All values below are estimates from a machine-learned model of what the named method would give, not calculations or measurements. Some random noise has been added.

For the work of separation (relaxed separated slabs minus the joined interface, per unit area, with the impurity on its preferred side) for CuAu(101) on rock salt-type NaF(001) with Cl at a dose of 8.0e14 cm^-2 where the two meet (remark: not checked against measurements), the ML-predicted r2SCAN meta-GGA value is 0.1 J/m^2.
The ML-predicted r2SCAN+rVV10 result for the relaxed separation energy per unit area of TiAl(101) on HfO$_2$(210) (polar orthorhombic hafnia type) with 9.6 atoms of O per square nanometre where the two meet (remark: this method failed a lab check: a work of adhesion's change between two substrates) is 1.1 J/m^2.
Estimated relaxed work of separation (impurity left on the energetically preferred surface) for CoAl(110) on WSi-terminated W5Si3-type W$_5$Si$_3$(110) with 9.0 atoms of B per square nanometre trapped beneath the film (remark: not checked against measurements) (ML-predicted r2SCAN meta-GGA): 3.5 J/m^2.
Estimated work of separation for Co(0001) deposited over O at a coverage of 0.14 ML on In$_2$O$_3$(11$\bar{2}$0) (corundum type) (remark: not checked against measurements) (ML-predicted r2SCAN meta-GGA): 1.5 J/m^2.
Estimated binding energy Eb for neutral pair from neutral constituents (positive = bound) for the Bi-Sn pair (Bi_{B}–Sn_{B}) in cubic BN (F-43m, #216) (ML-predicted HSE06 hybrid DFT): -0.25 eV.
Based on ML-predicted r2SCAN meta-GGA, the best-site segregation energy (interface minus semiconductor interior) for a single C atom replacing Ge at the Mo$_3$Ge/Ge(111) interface (remark: an idealized interface) is estimated at -1.68 eV.
Going by ML-predicted r2SCAN+rVV10, the work of separation (relaxed, with the impurity staying on whichever surface gives the lower energy) for the interface between Ni(111) and N-terminated ε-Fe2N-type Ta$_2$N($\bar{1}$2$\bar{1}$1) containing a sheet density of 1.3e15 Cl atoms per cm² (remark: this method has passed no lab check, and failed one on pairs that react) should be 1.2 J/m^2.
For the incremental interstitial binding energy for the defect in diamond cubic Si (Fd-3m) made by adding a single Mn interstitial to a monovacancy with one N substituted in its first shell (remark: all defects neutral), the ML-predicted HSE06 hybrid DFT value is 2.9 eV.
Going by ML-predicted r2SCAN meta-GGA, the minimum segregation energy (interface minus semiconductor interior, at the most favourable site) for the TaNi$_2$Ga/Si(110) heterointerface hosting the Zr interstitial (remark: an idealized interface) should be -2.49 eV.
At the ML-predicted HSE06 hybrid DFT level, the pairing energy for neutral defects (positive if bound) for a nickel–tantalum defect pair (Ni_Si–Ta_Si) in Si is 1.93 eV.
For reference, the ML-predicted r2SCAN+rVV10 relaxed work of adhesion for the Ru(0001)-on-BaO-terminated cubic perovskite-type BaSnO$_3$(001) interface carrying an amount of O equivalent to 0.59 ML (remark: this method failed a lab check: a work of adhesion's change between two substrates) is about 0.5 J/m^2.
As for Se on As's site next to interstitial H in cubic BAs (F-43m), the binding energy (neutral defects, positive means attraction) with ML-predicted HSE06 hybrid DFT comes out at 1.0 eV.
The ML-predicted HSE06 hybrid DFT number for the association energy (energy cost of separating the pair) for neutral pair from neutral constituents of a Bi-on-Si substitution complexed with a Se-on-Ge substitution (Bi_Si–Se_Ge) in zinc blende Si0.5Ge0.5 (F-43m, ordered arrangement of the alloy atoms) is 0.79 eV.
